Surrogate-model predictions

compound  functional  remark  W$_{sep}$ [J m-2]
film of Fm$\bar{3}$m Ir$_2$P(100) on I$\bar{4}$ Ni$_3$P(100)  surrogate r2SCAN+rVV10  -  4.4
film of Pm$\bar{3}$m NdCd(100) on Pnma BaCO$_3$(001)  surrogate r2SCAN+rVV10  this method failed a lab check: work of separation  1
P21/c Pt5Se4(001) on P63/mmc V2GaC(0001)  surrogate r2SCAN+rVV10  -  3.4
film of R$\bar{3}$m Ti$_8$C$_5$(01$\bar{1}$5) on Pnnm OsP$_2$(010)  surrogate r2SCAN+rVV10  this method failed a lab check: work of separation  3.3
film of Pnma MoGe$_2$(100) on Im$\bar{3}$m Li(110)  surrogate r2SCAN+rVV10  -  2.1
film of I4/mmm In(101) on I$\bar{4}$2d CuAlSe$_2$(103)  surrogate r2SCAN+rVV10  this method failed a lab check: work of separation  0.7
film of Amm2 BaTiO$_3$(010) on P2$_1$/m HfS$_3$(001)  surrogate r2SCAN+rVV10  -  0.4
film of I4/mcm BaTe$_2$(112) on R$\bar{3}$m MgCN$_2$(01$\bar{1}$2)  surrogate r2SCAN+rVV10  -  0.5
film of P6$_3$/m Nb$_3$Se$_4$(10$\bar{1}$0) on I4/m Ti$_5$Se$_4$(100)  surrogate r2SCAN+rVV10  -  1.6
film of P6$_3$/mmc Mg(0001) on Pm$\bar{3}$m HoTl(100)  surrogate r2SCAN+rVV10  -  1.6
film of C2/m Nb$_6$C$_5$(11$\bar{1}$) on I4/mmm PbF$_4$(001)  surrogate r2SCAN+rVV10  this method failed a lab check: work of separation  6.4
Fm-3m Mg2Ge(111) on R-3m KLaTe2(0001)  surrogate r2SCAN+rVV10  -  0.5
Ag(001)/anti-CdI2-structured Ta$_2$C(01$\bar{1}$2)  surrogate r2SCAN+rVV10  this method has passed no lab check, and failed one on pairs that react  2.6
Pmn21 Cu2MgSiS4(010) on Pnma BiCuS2(001)  surrogate r2SCAN+rVV10  -  0.8
I41md NbP(001) on I-42d CuAlTe2(110)  surrogate r2SCAN+rVV10  this method failed a lab check: work of separation  2.3
Pnma BaI2(001) on P-6m2 InSe(0001)  surrogate r2SCAN+rVV10  -  0.2
I4/mmm In(101) on C2/m NbAs2(20-1)  surrogate r2SCAN+rVV10  -  1.5
film of Fm$\bar{3}$m Ni(100) on P$\bar{3}$m1 CaMg$_2$N$_2$(10$\bar{1}$1)  surrogate r2SCAN+rVV10  this method failed a lab check: work of separation  1.2
film of Pm$\bar{3}$m ZrRu(110) on I$\bar{4}$ Ni$_3$P(100)  surrogate r2SCAN+rVV10  -  3.9
film of Pm$\bar{3}$m YPt$_3$(100) on F$\bar{4}$3m InP(110)  surrogate r2SCAN+rVV10  this method failed a lab check: work of separation  2.8
film of Pm$\bar{3}$m TiRu(100) on P6/mmm YB$_2$(10$\bar{1}$1)  surrogate r2SCAN+rVV10  -  4
film of R$\bar{3}$m Ba$_2$NF(01$\bar{1}$2) on Ibam Ba$_2$ZnBi$_2$(110)  surrogate r2SCAN+rVV10  -  0.7
R-3 CaSnO3(01-12) on R-3m SrCN2(01-12)  surrogate r2SCAN+rVV10  -  1.1
film of Im$\bar{3}$m Na(110) on P4/mbm Hf$_3$Si$_2$(100)  surrogate r2SCAN+rVV10  -  1.2